Machine-learning estimates, not calculations

{"formula": "HfO2", "sg": "Pca21", "case": "C_O-Lu_Hf pair", "xc": "ML-estimated HSE06", "binding energy of the complex formed via C_O(+1) + Lu_Hf(-1) → C_O–Lu_Hf(0) [eV]": 0.39}
{"formula": "4H-SiC", "sg": "P63mc", "case": "interstitial H paired with Se on the Si sublattice at nearest-neighbour distance", "xc": "estimated HSE06", "binding energy of the pair in charge state +1 [eV]": 1.54}
{"formula": "zinc-blende SiGe", "case": "pair made of a boron atom occupying a silicon lattice site and a vanadium atom occupying a silicon lattice site, ordered alloy structure", "xc": "surrogate HSE06", "binding energy (positive if they attract) (B_Si(-1) + vanadium_Si(-1) → B_Si–vanadium_Si(-2)) [eV]": -0.26}
{"formula": "zircon-type HfSiO4", "case": "nearest-neighbour pair of the Ba_Si substitutional defect and the Y-on-Si substitution", "xc": "estimated HSE06", "Fermi-level-dependent binding energy at the conduction band's bottom [eV]": -4.44}
{"formula": "cuprite (Cu2O)", "case": "nearest-neighbor pair of a N interstitial and the O vacancy", "xc": "ML-HSE06", "charge-conserving binding energy for v_O(0) + N_i(+1) → v_O–N_i(+1) [eV]": 1.2}
{"formula": "BN", "sg": "F-43m", "case": "substitutional C on the N site paired with Ti substituting for B at nearest-neighbour distance", "xc": "ML-predicted HSE06", "binding energy of the complex formed via C_N(0) + Ti_B(+1) → C_N–Ti_B(+1) [eV]": 0.12}
{"formula": "rutile SnO2", "sg": "P42/mnm", "case": "vanadium interstitial defect neighboring Sb substituting for Sn", "xc": "estimated DFT-HSE06", "pairing energy for EF = Ev + Eg/2 (isolated defects minus complex) [eV]": -0.98}
{"formula": "α-quartz SiO2", "case": "Fe_Si-Ge_Si complex", "xc": "ML-HSE06", "energy lowering upon pairing, Fe_Si(+1) + Ge_Si(0) → Fe_Si–Ge_Si(+1) [eV]": 0.03}